| Crystal | Functional | Remark | φ_Bn [eV] |
|---|---|---|---|
| YGa₂ (10-11) [P6/mmm] contact to SiS₂ (010) [Ibam] | ML-r2SCAN+rVV10 with HSE06 band edges | this method failed a lab check | 0.82 |
| I4/mcm W5Si3(110) on Pn-3m SiC2N4(100) | ML-r2SCAN+rVV10 with HSE06 band edges | this method failed a lab check | 3.29 |
| Ag (111) [Fm-3m] contact to GeO₂ (10-10) [P3₁21], lattice match 2 | ML-r2SCAN+rVV10 with HSE06 band edges | this method failed a lab check | 2.21 |
| Fm-3m TiN(100) on P-3m1 SrMg2Sb2(0001) | ML-r2SCAN+rVV10 with HSE06 band edges | this method failed a lab check | 0.47 |
| Nb₃Ge (111) [Pm-3n] contact to HfS₃ (001) [P2₁/m] | ML-r2SCAN+rVV10 with HSE06 band edges | this method failed a lab check | 0.10 |
| Ag (100) [Fm-3m] contact to InGaSb₂ (100) [P-4m2] [zincblende (110)] | ML-r2SCAN+rVV10 with HSE06 band edges | this method failed a lab check | 0.05 |
| CoSn₂ (100) [I4/mcm] contact to Rb₂S₅ (001) [P2₁2₁2₁] | ML-r2SCAN+rVV10 with HSE06 band edges | this method failed a lab check | 1.33 |
| NdTe (100) [Fm-3m] contact to KLaO₂ (10-14) [R-3m] | ML-r2SCAN+rVV10 with HSE06 band edges | this method failed a lab check; 4f levels left out | 1.13 |
| Pm-3n V3Si(100) on I41/amd TiO2(112) | ML-r2SCAN+rVV10 with HSE06 band edges | this method failed a lab check | 0.22 |
| Ti₅Si₃ (10-10) [P6₃/mcm] contact to SiO₂ (101) [I-42d], lattice match 2 | ML-r2SCAN+rVV10 with HSE06 band edges | this method failed a lab check | 2.51 |
| TaSb₂ (001) [C2/m] contact to GdTaO₄ (010) [P2/c] | ML-r2SCAN+rVV10 with HSE06 band edges | this method failed a lab check; 4f levels left out | 0.86 |
| AuSn (10-10) [P6₃/mmc] contact to Li₂CN₂ (101) [I4/mmm] | ML-r2SCAN+rVV10 with HSE06 band edges | this method failed a lab check | 2.87 |